Machine-learning estimates, not calculations

Calculations on C on the O sublattice and the Be_Ti substitutional defect side by side in tetragonal SrTiO3 (I4/mcm) with ML-HSE06 yield a pair binding energy at total charge -3 of 0.02 eV.
Calculations on a nearest-neighbor pair of a Cr_i interstitial and substitutional yttrium on the zirconium sublattice in monoclinic ZrO2 with ML-HSE06 yield a binding energy evaluated at mid-gap of 0.64 eV.
With ML-HSE06, we obtain for the As_O-Ti_In pair in bixbyite In2O3 (Ia-3) a binding energy when E_F lies at mid-gap of -0.3 eV.
Calculations on Mo(i) carrying total charge +6 in θ-Al2O3 with ML-predicted HSE06 yield a migration barrier of 2.58 eV.
With estimated r2SCAN, we obtain for interstitial Ni atoms carrying total charge +2 in germanium an activation energy for migration of 0.38 eV.
Calculations on interstitially diffusing Fe in the +2 charge state in SiGe (ordered zinc-blende) with ML-estimated HSE06 yield a diffusion barrier of 0.79 eV.
Calculations on one N atom in an interstitial position immediately neighbouring the V_Hf defect in HfZrO4 (Pc) (an ordered alloy) with surrogate HSE06 (remark: shallow levels aren't counted) yield a ε(-3/-5) referenced to the valence band edge of 3.85 eV.
Calculations on In migration by the interstitial mechanism in HfO2 (P21/c) (monoclinic, charge +1) with ML-r2SCAN yield a diffusion barrier of 2.22 eV.
Calculations on a complex of S occupying one N site and a single Cu interstitial at nearest-neighbour separation in cubic BN with surrogate HSE06 yield a binding energy (positive if they attract) (S_N(+1) + Cu_i(+1) → S_N–Cu_i(+2)) of -0.8 eV.
With ML-predicted r2SCAN, we obtain for Sb atom at an interstitial site, q = +3 in ZnS (zinc-blende) a long-range migration barrier of 1.23 eV.
With ML-estimated HSE06, we obtain for the nearest-neighbour configuration of the Si vacancy and one H atom in an interstitial position in alpha-quartz SiO2 (P3221) (remark: shallow levels aren't counted) a -2/-3 level, VBM-referenced of 5.36 eV.
Calculations on a complex of aluminum replacing a silicon atom and an Al_Si substitution in 4H-SiC with ML-HSE06 yield a binding energy (positive if they attract) (Fermi level at the conduction band's bottom) of -0.52 eV.
With ML-estimated HSE06, we obtain for Au on C's site next to Sb on C's site in diamond (remark: shallow levels aren't counted) a (+1/0) level measured from the valence band maximum of 0.84 eV.
Calculations on interstitial Cu next to interstitial H in MgO (Fm-3m) with surrogate HSE06 yield a binding energy (attraction positive) for Cu_i(+1) + H_i(+1) → Cu_i–H_i(+2) of -0.03 eV.
Calculations on the S_N-Se_N pair in β-Si3N4 with surrogate HSE06 yield a complex binding energy, S_N(-1) + Se_N(+1) → S_N–Se_N(0) of 0.9 eV.
Calculations on a nearest-neighbor pair of P substituting for Ga and a Mg atom occupying a Ga site in beta-Ga2O3 (C2/m) with ML-predicted HSE06 (remark: shallow levels aren't counted) yield an energy of the +1/-1 transition below the conduction band bottom of 0.11 eV.
With ML-estimated HSE06, we obtain for a gallium atom at an interstitial site next to interstitial lithium in wurtzite GaN (P63mc) a fixed-charge binding energy for Ga_i(+1) + Li_i(+1) + 2 e⁻ → Ga_i–Li_i(0) of 0.39 eV.
Calculations on an extra, interstitial Cr atom beside a La atom occupying a Sc site in bixbyite Sc2O3 with ML-predicted HSE06 (remark: shallow levels aren't counted) yield a location of ε(-1/-2) above the valence band edge of 5.56 eV.
With surrogate HSE06, we obtain for Hf on Mo's site next to N on S's site in bulk 2H-MoS2 (remark: shallow levels aren't counted) a thermodynamic charge transition level (-2/-3) from the valence band of 1.32 eV.
With ML-predicted HSE06, we obtain for Mo in interstitial configuration with charge 0 in Cu2O (cuprite) a kinetic barrier to long-range diffusion of 1.13 eV.
With ML-predicted HSE06, we obtain for zirconium replacing a boron atom beside lanthanum on the boron site in cubic BAs (F-43m) a binding energy with the Fermi level at mid-gap of 0.09 eV.
With ML-HSE06, we obtain for Sb substituting for Zn next to an O interstitial in crystalline InGaZnO4, with Ga and Zn ordered in rows a binding energy (positive if they attract) (Sb_Zn(+1) + O_i(0) + e⁻ → Sb_Zn–O_i(0)) of 1.79 eV.
With estimated HSE06 hybrid DFT, we obtain for interstitial N paired with interstitial vanadium in anatase titanium(IV) oxide (I4<sub>1</sub>/amd) an E<sub>bind</sub> (positive if bound) for (N<sub>i</sub>–vanadium<sub>i</sub>) (q = +6) from N<sub>i</sub> (q = +3) + vanadium<sub>i</sub> (q = +3) of -0.53 eV.
Calculations on substitutional zirconium on the hafnium sublattice beside substitutional boron on the silicon sublattice in hafnon, HfSiO4 with ML-estimated HSE06 yield a binding energy (positive if they attract) (B_Si(-1) + Zr_Hf(-1) → B_Si–Zr_Hf(-2)) of -0.26 eV.
Calculations on a nearest-neighbor pair of a Mn atom at an interstitial site and Zn at a Si site in diamond cubic Si (Fd-3m) with ML-HSE06 yield a complex binding energy, Zn_Si(-1) + Mn_i(+1) → Zn_Si–Mn_i(0) of 2.01 eV.
Calculations on vacancy-assisted S on O sites (with V_O) with charge 0 in wurtzite BeO with ML-estimated r2SCAN yield an activation energy for migration of 5.13 eV.
With ML-predicted HSE06, we obtain for Nb at a site normally held by Ca directly beside the C_F substitutional defect in α-CaF2 a binding energy, neutral complex from neutral partners of 4.71 eV.
Calculations on Zn on Y's site next to a vacancy of Y in cubic Y2O3 with ML-estimated HSE06 (remark: shallow levels aren't counted) yield a (-1/-2) level measured from the valence band maximum of 2.18 eV.
Calculations on the P interstitial with charge +5 in Si2N2O (orthorhombic) with ML-predicted HSE06 yield an activation energy for migration of 2.33 eV.
Calculations on Cd on the Zn sublattice directly beside Zn at an interstitial site in zinc-blende ZnSe (F-43m) with ML-HSE06 yield a pair binding energy at total charge 0 of 0.21 eV.
Calculations on one Ge atom in place of a host La atom paired with N substituting for O at nearest-neighbour distance in hexagonal La2O3 with surrogate HSE06 yield a defect-pair binding energy for Ge_La(-1) + N_O(-1) → Ge_La–N_O(-2) of 0.47 eV.
Calculations on a single Nb atom replacing Zr with substitutional Sn on the Si site as its nearest neighbour in zircon-type ZrSiO4 with estimated HSE06 (remark: shallow levels aren't counted) yield an energy of the -1/-2 transition above the valence band top of 5.85 eV.